Machine-learning estimates, not calculations

Task: estimate the estimated r2SCAN+rVV10 result for cubic Fe(110) deposited on tetragonal Fe2B(101).
Answer: work per unit area to separate the interface into two free surfaces 4.4 J m-2

Task: estimate the estimated r2SCAN+rVV10 result for cubic GaAs(111)A deposited on cubic ZnS(111)A.
Answer: work per unit area to separate the interface into two free surfaces 1 J m-2

Task: estimate the estimated r2SCAN+rVV10 result for Pcca BiGaO3(001) on R-3m SnSb2Te4(0001).
Answer: work per unit area to separate the interface into two free surfaces 0.3 J m-2

Q: What does estimated r2SCAN+rVV10 give for α-Ti3SiC2(0001) deposited on L21 Co2FeAl(100)?
A: The work per unit area to separate the interface into two free surfaces is 5.3 J m-2.

Q: What does estimated r2SCAN+rVV10 give for P63/mmc Hf(0001) on I4/mmm HfH2(112)?
A: The work per unit area to separate the interface into two free surfaces is 3 J m-2.

Q: What does estimated r2SCAN+rVV10 give for cubic HfB12(110) deposited on rhombohedral LaAlO3(10-14) (remark: this method failed a lab check: work of separation)?
A: The work per unit area to separate the interface into two free surfaces is 2.7 J m-2.

Task: estimate the estimated r2SCAN+rVV10 result for cubic Fe(100) deposited on tetragonal Ta2B(001).
Answer: work per unit area to separate the interface into two free surfaces 5.5 J m-2

Q: What does estimated r2SCAN+rVV10 give for ilmenite-type CaSnO3(01-12) deposited on monoclinic Al2O3(100)?
A: The work per unit area to separate the interface into two free surfaces is 1.6 J m-2.

Q: What does estimated r2SCAN+rVV10 give for fcc Cu(110) deposited on AuCu3-type TmIn3(110)?
A: The work per unit area to separate the interface into two free surfaces is 2.6 J m-2.

Task: estimate the estimated r2SCAN+rVV10 result for orthorhombic BaZnF4(010) deposited on orthorhombic LaScO3(100).
Answer: work per unit area to separate the interface into two free surfaces 1 J m-2

Task: estimate the estimated r2SCAN+rVV10 result for hexagonal Ru(10-11) deposited on cubic LaRu2(100).
Answer: work per unit area to separate the interface into two free surfaces 4.1 J m-2

Q: What does estimated r2SCAN+rVV10 give for monoclinic TaSe3(001) deposited on cubic ScPt(110)?
A: The work per unit area to separate the interface into two free surfaces is 1.6 J m-2.

Task: estimate the estimated r2SCAN+rVV10 result for β-W(110) deposited on orthorhombic GeS(001) (remark: this method failed a lab check: work of separation).
Answer: work per unit area to separate the interface into two free surfaces 2.4 J m-2

Q: What does estimated r2SCAN+rVV10 give for Fddd TiGe2(111) on Pnnm Bi2O2S(110) (remark: this method failed a lab check: work of separation)?
A: The work per unit area to separate the interface into two free surfaces is 0.6 J m-2.

Task: estimate the estimated r2SCAN+rVV10 result for tetragonal FeNi(100) deposited on monoclinic Cu2GeSe3(010) (remark: this method failed a lab check: work of separation).
Answer: work per unit area to separate the interface into two free surfaces 2.2 J m-2

Q: What does estimated r2SCAN+rVV10 give for D03 LaMg3(111) deposited on tetragonal AgGaSe2(101) (remark: this method failed a lab check: work of separation)?
A: The work per unit area to separate the interface into two free surfaces is 2.3 J m-2.

Task: estimate the estimated r2SCAN+rVV10 result for hexagonal Ru(10-11) deposited on hexagonal ZnO(10-10) (remark: this method failed a lab check: work of separation).
Answer: work per unit area to separate the interface into two free surfaces 1.9 J m-2

Task: estimate the estimated r2SCAN+rVV10 result for Cu3Au(111) deposited on C40-type TaSi2(0001) (remark: this method has passed no lab check, and failed one on pairs that react).
Answer: reversible work per unit area to separate the interface into two free surfaces 3.4 J m-2

Task: estimate the estimated r2SCAN+rVV10 result for TaN(10-11) [P-6m2] deposited on tetragonal Pr2O2Te(101) (remark: this method failed a lab check: work of separation).
Answer: work per unit area to separate the interface into two free surfaces 2.1 J m-2

Q: What does estimated r2SCAN+rVV10 give for cubic RuS2(100) deposited on hexagonal InGaO3(0001)?
A: The work per unit area to separate the interface into two free surfaces is 1.3 J m-2.

Task: estimate the estimated r2SCAN+rVV10 result for hexagonal YB2(10-11) deposited on orthorhombic MoP2(010).
Answer: work per unit area to separate the interface into two free surfaces 2.5 J m-2

Task: estimate the estimated r2SCAN+rVV10 result for body-centered tetragonal In(110) deposited on cubic KCl(100) (remark: this method failed a lab check: work of separation).
Answer: work per unit area to separate the interface into two free surfaces 0.2 J m-2

Task: estimate the estimated r2SCAN+rVV10 result for Pm-3m TmTl(100) on P6/mmm NdGa2(0001).
Answer: work per unit area to separate the interface into two free surfaces 2.7 J m-2

Q: What does estimated r2SCAN+rVV10 give for cubic YMg(100) deposited on tetragonal Cr5B3(101)?
A: The work per unit area to separate the interface into two free surfaces is 3.6 J m-2.